Estimated by a model fitted to DFT

Q: What does ML-estimated HSE06 give for As migration by the vacancy mechanism in YOF (R-3m) (rhombohedral, on Y's site, paired with a vacancy of Y, charge -3)?
A: The migration barrier is 3.15 eV.

Task: estimate the estimated HSE06 result for Sn migration by the vacancy mechanism in CaF2 (Fm-3m) (fluorite-type, on Ca's site, paired with a vacancy of Ca, charge 0).
Answer: migration enthalpy 2.35 eV

Q: What does ML-estimated HSE06 give for Nb_Zn + V_Zn complex in the 0 charge state in ZnSe (F-43m) (zinc-blende)?
A: The diffusion barrier is 1.65 eV.

Q: What does surrogate r2SCAN give for Nb_Au with a neighbouring V_Au in Au (fcc)?
A: The diffusion barrier is 0.97 eV.

Q: What does ML-r2SCAN give for migration of interstitial ruthenium in LiTaO3 (R3c) (rhombohedral, charge +2)?
A: The kinetic barrier to long-range diffusion is 2.2 eV.

Q: What does ML-predicted r2SCAN give for Cu on Ti moving with a neighbouring V_Ti in charge state -6 in TiO2 (P42/mnm) (rutile)?
A: The activation energy for migration is 1.6 eV.

Task: estimate the ML-HSE06 result for Pd in interstitial configuration, q = +2 in zinc-blende ZnTe.
Answer: long-range migration barrier 0.71 eV

Task: estimate the estimated r2SCAN result for Te(Ge) diffusing via V(Ge) in charge state 0 in Ge (diamond-cubic).
Answer: long-range migration barrier 1.19 eV

Q: What does ML-HSE06 give for migration of interstitial Nb in MgO (Fm-3m) (rock-salt, charge +2)?
A: The hopping barrier for long-range diffusion is 1.33 eV.

Q: What does ML-HSE06 give for interstitial vanadium diffusion in GeO2 (P3_121) (α-quartz, q = +3)?
A: The migration barrier is 0.89 eV.

Q: What does ML-estimated HSE06 give for S on interstitial sites, q = +2 in zircon, ZrSiO4?
A: The migration energy is 1.37 eV.

Q: What does ML-HSE06 give for Se migration by the vacancy mechanism in ZnS (F-43m) (zinc-blende, on S's site, paired with a vacancy of S, charge +2)?
A: The migration barrier is 1.76 eV.